Machine-learning estimates for known or invented materials.

crystal & symmetry & theory & intrinsic resistivity at 300 K [uOhm cm] \\
\hline
In1 Ti4 Zr1 & Cmmm & ML-PBEsol & 101 \\
Ge1 Pt1 Sm2 & Cmcm & ML-PBEsol & 76 \\
Au5As4 & I4/m & ML-PBEsol with spin–orbit coupling & 44.5 \\
Ti4SnGe3Te4 & P-3m1 & ML-r²SCAN & 42.2 \\
O2 Sc1 Zr1 & R$\bar{3}$m & ML-r²SCAN & 41.1 \\
MnCoAl5 & P4/mmm & ML-r²SCAN & 13.4 \\
C6 Mo1 Ta10 V1 & R$\bar{3}$ & ML-r²SCAN & 52 \\
O1 Zr6 & P$\bar{3}$1c & ML-r²SCAN & 82 \\
CoRuSi & P4/nmm & ML-r²SCAN & 41.2 \\
NaCa3Zr4N8 & R-3m & ML-PBEsol & 67 \\
Si2HfSn & Fm-3m & ML-r²SCAN & 17.8 \\
Hf1 P1 Zn1 & Pm & ML-PBEsol with spin–orbit coupling & 37.8 \\
Fe2 Mn1 Nb8 P3 Ta1 & R$\bar{3}$m & ML-PBEsol & 115 \\
Co1 Fe4 In1 Mn1 Si1 & P31m & ML-r²SCAN & 33.8 \\
AuAl2 & Fm-3m & ML-PBEsol with spin–orbit coupling & 6.2 \\
Hf3As & P42/n & ML-PBEsol & 188 \\